Estimated by a model fitted to DFT

crystal & functional & remark & W$_{sep}$ [J/m²] \\
\hline
VNi$_{3}$(101) on a HfSi(110) substrate & surrogate r2SCAN+rVV10 & - & 4.46 \\
LuPd(110) on an YbIn(100) substrate & surrogate r2SCAN+rVV10 & - & 2.22 \\
As$_{2}$O$_{5}$(100) on a Cu$_{2}$ZnSiTe$_{4}$(001) substrate & surrogate r2SCAN+rVV10 & - & 1.42 \\
NbB$_{2}$(11$\bar{2}$0) on a ZnSnF$_{6}$(01$\bar{1}$2) substrate & surrogate r2SCAN+rVV10 & this method failed a lab check: work of separation & 0.74 \\